Surrogate-model predictions for known or invented materials (not simulated directly)

## ordered InAs0.5P0.5 in P-4m2, no. 115, interstitial H atom, under the most favorable growth conditions for the defect
ML-r2SCAN+rVV10 with HSE06 band edges results
remark: further charges may be stable
formation energy for E_F in the middle of the band gap: 1.38 eV

## ScSrLiS3 in Imm2, no. 44
ML-r²SCAN results
electron effective mass m*: 0.52 mₑ

## InSn2Se in Cmcm, no. 63, (130) face
ML-r²SCAN results
vacuum work function: 4.23 eV

## CuNa2P in Pnma, no. 62, (100) face, from the bulk band edges
ML-r²SCAN results
ionization potential (IP): 2.31 eV